Surrogate-model predictions

{"formula": "YPO₄ (110) [I4₁/amd] covered by YZn (111) [Pm3̄m]", "xc": "surrogate r2SCAN+rVV10", "remark": "this method failed a lab check: work of separation", "work of separation W_sep [J m-2]": 1.02}
{"formula": "CuI (111)B [F4̄3m] covered by MgB₂ (0001) [P6/mmm]", "xc": "surrogate r2SCAN+rVV10", "remark": "this method failed a lab check: work of separation", "work of separation W_sep [J m-2]": 0.84}